sodium lanthanum tungstate (#2)
functional: ML-r2SCANh
static dielectric constant: 12.5

KAg3HfS4 (P-43m)
functional: ML-r2SCAN and r2SCAN+rVV10
static dielectric constant: 6.36

Mg31Zr3Cu4O41 (P-4)
functional: ML-r2SCANh
static dielectric constant: 14.7

Mo3Fe4UBa8O24 (#225)
functional: ML-r2SCAN+U and HSE06
static dielectric constant: 35.2

Al3HgLiSi3O12 (#173)
functional: ML-r²SCAN
static dielectric constant: 6.50

Bi4In3BS12 (#4)
functional: ML-r²SCAN
static dielectric constant: 31.2

NbAcSr2O6 (#12)
functional: ML-r²SCAN
static dielectric constant: 32.8

La3GaO6 (Cmc21)
functional: ML-r²SCAN
static dielectric constant: 17.1